Estimates, from a fitted model

compound | ML-estimated elastic constant c12 [gigapascals]
CoSi3Ni4: 160
Ag0.89Au0.11: 90
Re0.95Ru0.05B2: 200
TmRe3O12: 24
Y0.51Zr0.49: 42
Nd0.9Gd0.1: 23
Sr(BrO3)2: 23
Mo3Ge5.9Ti1.1: 110
Sr4Ga6SeO12: 64
NdMoO4: 80
TmNi2B2Os: 150
Fe0.1Cu0.9: 100
Fe0.25Rh0.75: 180
P63/mmc B2Ir: 210
Rb3Dy3V4O16: 34
Zr0.99Ta0.01C0.94: 100
MoTeW: 78
Ce0.99Zr0.01Te2: 45
SeCl2: 6.4
CsLiSe: 11
Hf0.8Y0.2O1.909: 110
K2CdBr4: 10
Sn0.3Mo0.7O2: 200
Rb2SrI4: 5.7